Estimates for ideal, clean interfaces

We ran ML-r2SCAN+rVV10 on P63/mmc Be(10-11) on P4/mmm CoPt(100) and found that its work of separation is 4.53 J m-2. We ran ML-r2SCAN+rVV10 on P63/mmc Mg (0001) on I4/mmm Mn3Ga (001) and found that its work of separation is 2.21 J m-2. When I41/amd SrCu2O2 (100) on R-3 ZnSnF6 (01-12) is calculated with ML-r2SCAN+rVV10, the work of separation is 0.68 J m-2. When Fm-3m Au (110) on I4/m Ba2CaWO6 (110) is calculated with ML-r2SCAN+rVV10 (remark: this method failed a lab check: work of separation), the work of separation is 1.09 J m-2. When P4/mbm Hf3Si2(110) on R-3m PtCoO2(0001) is calculated with ML-r2SCAN+rVV10, the work of separation is 7.34 J m-2. When Fm-3m Fe3Si (110) on I4/mcm Ta2B (101) is calculated with ML-r2SCAN+rVV10, the work of separation is 4.78 J m-2. We ran ML-r2SCAN+rVV10 on Pm-3m TiRu (111) on P-3m1 BaMg2As2 (0001) (remark: this method failed a lab check: work of separation) and found that its work of separation is 3.1 J m-2. When P6/mmm LaCu2 (10-11) on I41/a BaAu2O4 (100) is calculated with ML-r2SCAN+rVV10 (remark: this method failed a lab check: work of separation), the work of separation is 4.05 J m-2. We ran ML-r2SCAN+rVV10 on Fm-3m Ag(111) on Fm-3m YSe(100) and found that its work of separation is 1.23 J m-2. When P-6m2 WN (10-10) on Ibam Ba2ZnBi2 (010) is calculated with ML-r2SCAN+rVV10 (remark: this method failed a lab check: work of separation), the work of separation is 0.88 J m-2. We ran ML-r2SCAN+rVV10 on C2/m Sr2Ru3O10 (10-1) on I-42d ZnSnP2 (100) (remark: this method failed a lab check: work of separation) and found that its work of separation is 1.66 J m-2. We ran ML-r2SCAN+rVV10 on P6/mmm SrAg5(0001) on P63/mmc Re(10-11) and found that its work of separation is 3.06 J m-2. We ran ML-r2SCAN+rVV10 on Fm-3m Co (100) on Pm-3n Nb3Pt (100) and found that its work of separation is 4.27 J m-2. When Fd-3m LuIr2(111) on Pnma Fe3C(010) is calculated with ML-r2SCAN+rVV10, the work of separation is 5.1 J m-2. When I41/amd YSi2 (001) on Pnma YScO3 (001) is calculated with ML-r2SCAN+rVV10 (remark: this method failed a lab check: work of separation), the work of separation is 1.27 J m-2. When Pm-3n Nb3Au(111) on P-3m1 Ti2O(0001) is calculated with ML-r2SCAN+rVV10, the work of separation is 4.22 J m-2.